| Formula | Symmetry | Case | Theory | Remark | Result |
|---|---|---|---|---|---|
| (Ta2O5)0.389(BaO)0.347(SiO2)0.264 glass | - | - | ML-r²SCAN+rVV10 | a learned potential made the glass | elastic modulus 67 GPa |
| BaxSr1−xTiO3 (x = 0.5)/PbTiO3 interface on LaAl0.75Sc0.25O3(001) | - | - | an ML model of a dielectric-dependent hybrid + spin-orbit coupling | this method failed a lab check | electron barrier from Ba0.5Sr0.5TiO3 into PbTiO3 0.01 eV |
| Yb/β-Ga2O3(010) contact | - | - | ML-r²SCAN with HSE06 band edges | this method failed a lab check | n-SBH 0.05 eV |
| Pd2BiTi4 | P63/mmc | Vac(Pd)^×, Pd-rich | ML-r2SCAN meta-GGA | - | defect formation energy 2.20 eV |
| Ge/GaAs1−xPx (x = 0.6875) interface on GaAs(001) | - | - | ML-HSE06 + spin-orbit coupling | this method failed a lab check | hole barrier from Ge into GaAs0.3125P0.6875 0.74 eV |
| Bi/BP(001) contact | - | - | ML-r2SCAN meta-GGA | - | interface energy per unit area 1.04 J/m² |
| K2PtS2(011) (Immm) deposited on FeP2(101) (Pnnm) | - | - | ML-r²SCAN+rVV10 | this method failed a lab check | ideal work of separation 0.70 J/m² |
| Ge/Si0.125Ge0.84375Sn0.03125 interface on Si0.93Ge0.07(110) | - | - | ML-HSE06 + spin-orbit coupling | this method failed a lab check | electron barrier from Ge into Si0.125Ge0.84375Sn0.03125 -0.09 eV |
| Li3MoO4 | P2/c | - | ML-r²SCAN and HSE06 | - | clamped-ion dielectric permittivity ε(∞) 4.30 |
| 1L-GaTe supported on 1T-TaSe2 | - | - | ML-r²SCAN+rVV10 | - | unrelaxed work of adhesion 0.26 J/m² |
| AlCa3Te4 | P-3m1 | - | ML-DFT (PBEsol) | - | modulus of rigidity (G) 15.7 GPa |
| silver niobium oxide (AgNbO3) | Pm-3m | - | ML-r2SCAN meta-GGA | - | hole effective mass 1.68 mₑ |
| AlSb | F-43m | Mg on Al's site | ML-HSE06 hybrid DFT | further charges may be stable | (1-/0) thermodynamic transition level above the valence band edge 0.05 eV |
| Ti3Ca2O8 | P21/c | (010) surface | ML-r2SCAN meta-GGA | - | specific surface energy 0.97 J/m² |
| TaHfTe4 | Im-3m | - | ML-r²SCAN+rVV10 | - | bulk modulus B0 41.5 GPa |
| BP3Se4S3 | I222 | (010) surface, from the bulk band edges | ML-HSE06 hybrid DFT | - | ionization potential (IP) 6.26 eV |